Estimated by a model fitted to DFT

With ML-predicted r2SCAN+rVV10, we obtain for Pnma SrHfO3(010) on P63/mmc InGaO3(11-20) an interface separation energy of 2.2 J m-2.
With ML-predicted r2SCAN+rVV10, we obtain for Fe(110) on TiO2(001) (brookite structure) (remark: this method failed a lab check: a work of adhesion's change between two substrates) a work of interfacial separation per unit area of 2.01 J m-2.
Calculations on Cmcm Hf3AlN(010) on P-3m1 Co2AlSi2(11-20) with ML-predicted r2SCAN+rVV10 yield an interface separation energy of 4.25 J m-2.
Calculations on TaN(10-10) (P-6m2) on top of Ga(111) (Cmce) with ML-predicted r2SCAN+rVV10 yield an interface separation energy of 1.49 J m-2.
Calculations on P21/c Pd7Se2(001) on Pm-3n Mo3Ge(100) with ML-predicted r2SCAN+rVV10 yield an interface separation energy of 3.97 J m-2.
Calculations on PrOCl(001) (P4/nmm) on top of AlGaAs₂(001) (P-4m2) [zincblende (100)] with ML-predicted r2SCAN+rVV10 yield an interface separation energy of 0.48 J m-2.
With ML-predicted r2SCAN+rVV10, we obtain for NbTe₄(100) (P4/mcc) on top of MgI₂(0001) (P-3m1) (remark: this method failed a lab check: work of separation) an interface separation energy of 0.21 J m-2.
With ML-predicted r2SCAN+rVV10, we obtain for BN(100) (F-43m) on top of SbI₃(10-11) (R-3) an interface separation energy of 0.44 J m-2.
With ML-predicted r2SCAN+rVV10, we obtain for P6/mmm VB2(10-12) on P4/mmm PdHg(101) an interface separation energy of 2.67 J m-2.
Calculations on R-3c Ni3C(10-14) on P4/mcc NbTe4(110) with ML-predicted r2SCAN+rVV10 yield an interface separation energy of 2.27 J m-2.
Calculations on Sc₂O₃(110) (Ia-3) on top of GaF₃(10-14) (R-3c) with ML-predicted r2SCAN+rVV10 yield an interface separation energy of 2.13 J m-2.
With ML-predicted r2SCAN+rVV10, we obtain for GeTe(100) (Fm-3m) on top of OsAl₂(001) (I4/mmm) an interface separation energy of 1.36 J m-2.
Calculations on InGaP₂(112) (P-4m2) [zincblende (110)] on top of Cu₂GeSe₃(010) (Cc) with ML-predicted r2SCAN+rVV10 yield an interface separation energy of 1.52 J m-2.
With ML-predicted r2SCAN+rVV10, we obtain for Pm-3m LaZn(100) on P63/mmc WB2(0001) an interface separation energy of 3.62 J m-2.
Calculations on C2/m Pt3Si(11-1) on P-3m1 ZrS2(0001) with ML-predicted r2SCAN+rVV10 (remark: this method failed a lab check: work of separation) yield an interface separation energy of 0.91 J m-2.
Calculations on ScAl₃(100) (Pm-3m) on top of FePd(001) (P4/mmm) with ML-predicted r2SCAN+rVV10 yield an interface separation energy of 4.35 J m-2.